Estimates, from a fitted model

Columns: ML-estimated forbidden gap [eV]; ML-estimated thermal conductivity [W/(m K)]
LiAlRh4O8 (F-43m) 2.0, 7.4
Na₃MoBrO₄ 4.5, 1.65
Na₂ZnSn₀.₄Ge₁.₆Se₆ 2.3, 0.87
CdO₀.₅S₀.₅ 1.9, 6.8
Ni₂GaNbO₆ 2.8, 3.62
Ba₀.₉Sr₀.₁PtP₂O₈ 2.5, 3.15
Sb2Te2.9Se0.1 0.30, 1.07
InO6SbBa2 3.1, 5.9